Surrogate-model predictions

Calculations on Ga-vacancy-assisted migration of Ga-site Mo in β-Ga2O3 in #12 (net charge 0) with surrogate r2SCAN meta-GGA yield a migration barrier of 2.79 eV.

With ML-HSE06 hybrid DFT, we obtain for the (Cr_i + Cu_i) complex in 4H-SiC an E_bind (energy cost of separating the pair) for EF = Ev + Eg/2 of 0.06 eV.

Calculations on Ni on Zr's site next to interstitial F in ZrSiO4 in I41/amd with surrogate HSE06 hybrid DFT yield an E_bind (energy cost of separating the pair) for Ni_Zr (q = 0) + F_i (q = +1) -> (Ni_Zr–F_i) (q = +1) of 1.17 eV.

With ML-estimated HSE06 hybrid DFT, we obtain for the (Ga_N + P_Si) complex in beta-Si3N4 an E_bind (energy cost of separating the pair) for neutral pair from neutral constituents of 2.94 eV.

With estimated HSE06 hybrid DFT, we obtain for Be on Cu's site next to Na on Cu's site in Cu2O in Pn-3m (remark: shallow levels aren't counted) a trap level Et − Ev (+/0) of 1.66 eV.

Calculations on migration of the W interstitial in zincblende GaP in #216 (net charge 0) with surrogate r2SCAN meta-GGA yield a migration barrier of 1.38 eV.

With estimated HSE06 hybrid DFT, we obtain for the (Ni_i + O_i) complex in hexagonal La2O3 in #164 (remark: shallow levels aren't counted) a trap level Et − Ev (3+/2+) of 0.89 eV.

Calculations on the (Ge_Al + La_Al) complex in wurtzite AlN in #186 with surrogate HSE06 hybrid DFT yield an E_bind (energy cost of separating the pair) for Ge_Al (q = +1) + La_Al (q = 0) -> (Ge_Al–La_Al) (q = +1) of 0.13 eV.